Estimates for ideal, clean interfaces

We ran surrogate r2SCAN+rVV10 on NbIr (100) on top of vanadium nitride (100) and found that its work of separation is 3.86 J/m². We ran surrogate r2SCAN+rVV10 on cobalt aluminide (110) on top of Sc5Si3 (10-10) and found that its work of separation is 3.6 J/m². We ran surrogate r2SCAN+rVV10 on tantalum monoboride (101) covered by sodium (110) (remark: this method has passed no lab check, and failed one on pairs that react) and found that its work of separation is 1.37 J/m². We ran surrogate r2SCAN+rVV10 on cobalt disilicide (111) on top of iridium monosilicide (101) and found that its work of separation is 3.18 J/m². When HfRu (100) on top of SrAs (10-10) is calculated with surrogate r2SCAN+rVV10 (remark: this method failed a lab check: work of separation), the work of separation is 2.44 J/m². We ran surrogate r2SCAN+rVV10 on lithium fluoride (001) covered by gallium (010) (remark: this method failed a lab check: a work of adhesion's change between two substrates) and found that its work of separation is 0.23 J/m². We ran surrogate r2SCAN+rVV10 on Pd7Se4 (010) on top of Ag2BaSnS4 (010) (remark: this method failed a lab check: work of separation) and found that its work of separation is 1.02 J/m². When barium aluminate (0001) on top of SiC2N4 (111) is calculated with surrogate r2SCAN+rVV10, the work of separation is 1.48 J/m². When LiTl (100) on top of magnesium diboride (10-11) is calculated with surrogate r2SCAN+rVV10, the work of separation is 1.53 J/m². When magnesium germanium phosphide (001) on top of MgBe2N2 (0001) is calculated with surrogate r2SCAN+rVV10, the work of separation is 0.72 J/m². When zirconium (10-11) on top of PtCoO2 (11-20) is calculated with surrogate r2SCAN+rVV10, the work of separation is 4.98 J/m². We ran surrogate r2SCAN+rVV10 on hexagonal cobalt (0001) on top of PbBi2S4 (001) (remark: this method failed a lab check: work of separation) and found that its work of separation is 1.88 J/m². When cobalt monosilicide (100) on top of LiGa (100) is calculated with surrogate r2SCAN+rVV10, the work of separation is 2.43 J/m². We ran surrogate r2SCAN+rVV10 on LiC (101) on top of calcium oxide (100) and found that its work of separation is 0.66 J/m². We ran surrogate r2SCAN+rVV10 on iron platinum (101) on top of zinc fluoride (101) (remark: this method failed a lab check: work of separation) and found that its work of separation is 1.49 J/m². We ran surrogate r2SCAN+rVV10 on CoSn (20-21) on top of Ti2GaC (0001) and found that its work of separation is 3.97 J/m².